* InₓGa₁₋ₓAs (x = 0.25)/Al₀.₂₅Ga₀.₇₅As₀.₃₇₅P₀.₆₂₅ heterojunction, coherently strained to (001)-oriented GaAs: ML-HSE06 + SOC (remark: this method failed a lab check) ΔE_v (In₀.₂₅Ga₀.₇₅As relative to Al₀.₂₅Ga₀.₇₅As₀.₃₇₅P₀.₆₂₅) 0.42 eV
* BaₓPb₁₋ₓSnO₃ (x = 0.5)/KNbO₃ heterojunction, coherently strained to (001)-oriented Ba₀.₅Ca₀.₅HfO₃: an ML model of a dielectric-dependent hybrid + SOC (remark: this method failed a lab check) ΔE_v (Ba₀.₅Pb₀.₅SnO₃ relative to KNbO₃) -0.25 eV
* YMnInO₅ in No. 62: ML-r2SCAN+U m_e* 1.50 mₑ
* Pt₃Au–amorphous HfSiO₄ interface: ML-r2SCAN (remark: a learned potential made the glass) W_sep (unrelaxed) 0.58 J m⁻²
* PdSnS in P213, (110) surface: ML-r2SCAN+rVV10 WF 5.01 eV
* melt-quenched amorphous 47.1Ta₂O₅–52.9GeO₂ (mol%): ML-r2SCAN (remark: a learned potential made the glass) low-frequency dielectric constant 13.1
* SrIn4O7 in C2/c, (110) surface: ML-r2SCAN+rVV10 ionization potential 5.70 eV
* Ca₃Y₂Sb₄ in No. 2: ML-HSE06 estimated band gap 0.13 eV
* PbB2S4 in P21, (100) surface: ML-r2SCAN ionization potential 5.77 eV
* RbLa₁₀Pb₂C₄I₂₃ in No. 3: ML-r2SCAN E_f -1.50 eV/atom
* Sr₃CuAg₂ in No. 55, (110) surface: an ML model of the study of adsorption in HSE06+D4 (starting from r2SCAN's structures) E_ads of CO (HSE06+D4) -1.00 eV
* Tb₂Pt₃Si₅ in No. 72: ML-PBEsol bulk resistivity at room temperature 36.5 μΩ cm